{"formula": "La2AsH3", "sg": "P-3m1", "case": "(01-11) surface", "xc": "ML-r2SCAN", "VBM depth below vacuum [eV]": 4.10}
{"formula": "barium magnesium tungstate", "sg": "Fm-3m", "case": "(110) surface", "xc": "ML-r2SCAN", "VBM depth below vacuum [eV]": 5.71}
{"formula": "zinc silicon nitride", "sg": "Pna21", "case": "(100) surface", "xc": "ML-r2SCAN", "VBM depth below vacuum [eV]": 5.58}
{"formula": "ordered Cs0.4Li0.6FeO2", "sg": "P21/m", "case": "(010) surface", "xc": "ML-r2SCAN+U+rVV10", "VBM depth below vacuum [eV]": 3.91}